- Al₂O₃ with a largely disordered BeW overlayer: ML-r2SCAN (remark: a learned potential made the glass; this method failed a lab check) Φm,eff 4.13 eV